* a-SiO2/(Y,Ga)O_x/a-HfO2 (Y:Ga = 75:25 in the interlayer): ML-DFT (r2SCAN) (remark: a learned potential made the glass; this method failed a lab check; the HfO2 is largely crystalline) V_t shift -0.295 V
* LiCaTi2Ga3 (R-3m): ML-DFT (PBEsol) ΔH_f -0.35 eV atom⁻¹
* BiInO4 (P-421m): ML-DFT (r2SCAN) shear modulus G 64 GPa
* BeCdSi2P4 (I-4), lithium dopant on a cadmium site, growth conditions most conducive to defect formation: ML-r2SCAN with HSE06 band edges (remark: further charges may be stable) ΔH_f (E_F = E_VBM + E_g/2) 0.29 eV
* Sr3Ta6Si4O26 (P-62m), lanthanum dopant on a strontium site, growth conditions most conducive to defect formation: ML-r2SCAN with HSE06 band edges (remark: further charges may be stable) ΔH_f (E_F = E_VBM + E_g/2) -1.57 eV
* CsAg7Cr8Hf8S32 (Fmm2): ML-DFT (r2SCAN) bulk elastic modulus 62 GPa
* PtTeO5 (C2/c): ML-DFT (r2SCAN) ε_s 10.9
* TiSiO4 (F-43m), fluorine dopant on an oxygen site: ML-r2SCAN with HSE06 band edges (remark: further charges may be stable) charge-state transition level (0/1+) referenced to the VBM 3.81 eV
* Li2ZnI4 (C2): ML-DFT (r2SCAN) ion-clamped dielectric constant (r²SCAN) 3.54
* Cu2CoO3 (010) surface (Cc): ML-DFT (r2SCAN) ionisation energy 5.18 eV
* film of tetragonal FeNi(101) on wurtzite-stannite Cu2MgSiSe4(110): ML-r2SCAN+rVV10 with HSE06 band edges (remark: this method failed a lab check) φ_Bn 1.01 eV
* Ba6Rh2Pd (2-1-11) surface (P-31m): ML-DFT (r2SCAN) vacuum work function 2.29 eV
* Cs4Hg2Br3 (P4/mmm): ML-r2SCAN+rVV10 ΔH_f -1.37 eV atom⁻¹
* Y6Mg5Al4In2Cu4Pd6 (11-20) surface (R3m): ML-DFT (r2SCAN) surface formation energy 1.32 J m⁻²
* film of orthorhombic HfSi(210) on rhombohedral Bi2Te3(0001): ML-r2SCAN+rVV10 with HSE06 band edges (remark: this method failed a lab check) φ_Bn -0.76 eV
* Pmc21 AlInN2(100) [wurtzite (11-20)] on Fm-3m LiI(110), fit 2: ML-r2SCAN+rVV10 (remark: this method failed a lab check) work of separation 0.76 J m⁻²